ML-PBEsol gives Ti5GeC2O3 [Pm] a formation energy of -1.84 eV atom⁻¹.
ML-r²SCAN+rVV10 gives a film of Sb(0001) on GaAs(110) (remark: this method failed a lab check) an ideal work of separation of 0.34 J m⁻².
ML-r2SCAN predicts that Si as a dilute alloying solute in hexagonal Zr [P6/mmm] has a dissolution energy from the elemental solute of -0.95 eV.
ML-r2SCAN gives Ba2La2TiNb8Au [Pmm2] a predicted band-gap energy of 0.00 eV.